Within ML-hybrid DFT (HSE06), Ca4MgGe2N6 (space group No. 70) is found to have an ε∞ of 4.89.
Within ML-DFT (r2SCAN), Sr4Zr2Sc2PdO13 (space group Pm) is found to have an ε∞ of 4.92.
Within ML-hybrid DFT (HSE06), ordered Ga0.5Al0.5TaO4 (space group No. 82) is found to have an ε∞ of 4.39.
Within ML-DFT (r2SCAN), NaCd2AlS4 (space group No. 121) is found to have an electronic part of the relative permittivity at the r²SCAN level of 4.56.
Within ML-DFT (r2SCAN), NaInS2 (space group No. 141) is found to have an electronic part of the relative permittivity at the r²SCAN level of 6.13.
Within ML-DFT (r2SCAN), MgScAlO4 (space group R3m) is found to have an ε∞ of 3.42.
ScWSbO6 (space group No. 14) was studied in ML-hybrid DFT (HSE06), where its ε∞ equals 4.51.
Within ML-r2SCAN+rVV10 and HSE06, C13H17NO2Se (space group P-1) is found to have an ε∞ of 2.92.
Lu16Zr15SnO56 (space group Cm) was studied in ML-DFT (r2SCAN), where its ε∞ equals 4.22.
Ga4SiSb2Te (space group No. 121) was studied in ML-DFT (r2SCAN), where its electronic part of the relative permittivity at the r²SCAN level equals 13.7.
Within ML-HSEsol, CaYAsF2 (space group No. 156) is found to have an ε∞ of 5.36.
Within ML-DFT (r2SCAN), MoAs3Rh3S5 (space group No. 198) is found to have an ε∞ of 17.3.
Within ML-hybrid DFT (HSE06), LiSn(NH2)3 (space group No. 14) is found to have an ε∞ of 3.12.
RaGe4Bi2Sb2S6O9 (space group No. 4) was studied in ML-DFT (r2SCAN), where its ε∞ equals 4.92.
Ca2Sb2O2Te3 (space group No. 12) was studied in ML-DFT (r2SCAN), where its ε∞ equals 16.6.
Al2(HPO3)3 (space group P63/m) was studied in ML-DFT (r2SCAN), where its ε∞ equals 2.46.